Surrogate-model predictions

Compound	System	Method	Remark	Result
4H-SiC	Al on C's site next to Zn on C's site	estimated HSE06	shallow levels aren't counted	+2/+1 thermodynamic level (from VBM) 0.28 eV
zinc-blende SiGe	Bi on Si's site next to a vacancy of Si, an ordered alloy	ML-HSE06	-	binding energy, neutral complex from neutral partners 1.43 eV
zircon, ZrSiO4	nearest-neighbour pair of substitutional Mg on the Zr site and Cd substituting for Zr	estimated HSE06	-	binding energy for Cd_Zr(0) + Mg_Zr(+1) → Cd_Zr–Mg_Zr(+1) 0.6 eV
wurtzite AlN	nearest-neighbor pair of a silicon atom occupying an aluminum site and substitutional lanthanum on the aluminum sublattice	ML-estimated HSE06	-	energy gain upon La_Al(0) + Si_Al(+1) → La_Al–Si_Al(+1) 0.22 eV